Calculated results with some random noise added

Crystal  Symmetry  Case  Functional  Remark  Ε(+2/+1) measured down from the conduction band edge [eV]
HfZrO4  Pc  first-neighbour pair formed by La at a site normally held by Hf and Y on the Zr sublattice, an ordered alloy  approximate HSE06  the host may rearrange around La_Hf–Y_Zr(+2); the host may rearrange around La_Hf–Y_Zr(+1)  4.49